Q: What does ML-r²SCAN+rVV10 give for AlN(0001)A grown on CuAlSe2(103) (remark: this method failed a lab check)?
A: The work of separation per unit area is 2.50 J/m2.

Task: estimate the ML-r²SCAN+rVV10 result for ZnSe(110) grown on cubic GeTe(100) (remark: this method failed a lab check).
Answer: work of separation per unit area 0.33 J/m2

Q: What does ML-r²SCAN+rVV10 give for HgCdTe2(001) [zincblende (100)] grown on InTaO4(11-1) (remark: this method failed a lab check)?
A: The work of separation per unit area is 0.38 J/m2.

Task: estimate the ML-r²SCAN+rVV10 result for MgO(100) grown on SmSF(001) (remark: this method failed a lab check).
Answer: work of separation per unit area 0.37 J/m2